Surrogate-model predictions

1. orthorhombic BiTi$_{8}$O$_{7}$ (010)/rhombohedral LiRhO$_{2}$ (0001) interface: ML-estimated r²SCAN+rVV10 (remark: this method failed a lab check: work of separation) work of interfacial separation 0.8 J m-2
2. cubic LaNi$_{2}$ (100)/cubic AlAs (110) interface: ML-estimated r²SCAN+rVV10 (remark: this method failed a lab check: work of separation) work of interfacial separation 1.9 J m-2
3. cubic SnF$_{3}$ (100)/cubic SrTiO$_{3}$ (100) interface: ML-estimated r²SCAN+rVV10 work of interfacial separation 1.1 J m-2
4. cubic ZnSe (110)/monoclinic LaTaO$_{4}$ (100) interface: ML-estimated r²SCAN+rVV10 work of interfacial separation 0.7 J m-2